Compound; Symmetry; Case; Functional; Remark; Result
hexagonal AlAu3Nb2 (10-12); P63/mmc; -; ML-DFT-r2SCAN; -; work function φ 4.41 eV
rhombohedral magnesium titanate; R-3; Cl dopant on an O site; ML-r2SCAN with HSE06 band edges; further charges may be stable; trap level E_t − E_v (+/0) 4.17 eV
IrTe2/single-layer ZrS2; -; -; ML-r2SCAN+rVV10 with HSE06 band edges; this method failed a lab check; Schottky barrier height for electrons 0.30 eV
orthorhombic HgTl2Se2 (011); Pbam; from the bulk band edges; ML-DFT-HSE06; -; ionisation energy 4.61 eV